Output of a DFT surrogate (not simulated directly).

ScAlCuPd6Au [#160]
functional: ML-DFT (r2SCAN)
remark: probably metallic, and in good metals electrons carry most of the heat
minimal lattice thermal conductivity (k_min): 0.80 W/m-K

V4InB2S [P-6m2]
functional: ML-DFT (r2SCAN)
remark: probably metallic, and in good metals electrons carry most of the heat
minimal lattice thermal conductivity (k_min): 1.7 W/m-K

LiZr2PS2 [#194]
functional: ML-DFT (r2SCAN)
remark: probably metallic, and in good metals electrons carry most of the heat
minimal lattice thermal conductivity (k_min): 1.1 W/m-K

ScTiB4 [Immm]
functional: ML-DFT (r2SCAN)
remark: probably metallic, and in good metals electrons carry most of the heat
minimal lattice thermal conductivity (k_min): 3.1 W/m-K